Estimates, from a fitted model

For each compound: ML-estimated band gap [electron volts]; ML-estimated Debye characteristic temperature [K]
La0.97Ce0.03P3O9: 8.0 407
Ga1.24Sb0.76S0.15: 0.65 245
calcium arsenide: 1.6 296
lutetium neodymium vanadium oxide Lu0.4Nd0.6VO4: 3.6 394
AgAl0.2In0.8Se2: 1.5 175
rubidium zirconium bromide Rb2ZrBr6: 3.4 136
CoMg2B2O6: 4.0 680
barium scandium gallium telluride Ba2ScGaTe5: 1.0 181
La0.17Rh0.6Co3.4Sb11.64: 0.19 301
TeAs2I4O14: 2.9 231
barium thioaluminate (Fddd): 5.0 291
SnH12C4W2Br2O2: 3.0 192
Al0.75B1.25O3: 7.7 899
K0.1Cs1.9NaBiCl6: 3.3 171
MoLi3BrO4: 4.3 326
intermetallic K2.95Li0.05Bi: 0.44 147